Estimates for ideal, clean interfaces

With ML-estimated r²SCAN+rVV10, we obtain for an yttrium nitride (100) [Fm$\bar{3}$m]/ruthenium monosilicide (100) [P2$_{1}$3] junction an ideal work of separation of 2.35 J m⁻².
With ML-estimated r²SCAN+rVV10, we obtain for Ba(110) on HfO2(001) (baddeleyite structure) (remark: this method failed a lab check: a work of adhesion's change between two substrates) an ideal work of separation of 1.31 J m⁻².
With ML-estimated r²SCAN+rVV10, we obtain for P21/c MoO2(100) on Pnna SnWO4(010) (remark: this method failed a lab check: work of separation) an ideal work of separation of 0.79 J m⁻².
Calculations on a KPrO$_{2}$(0001) [R$\bar{3}$m]/gallium nitride (110) [F$\bar{4}$3m] junction with ML-estimated r²SCAN+rVV10 yield an ideal work of separation of 0.65 J m⁻².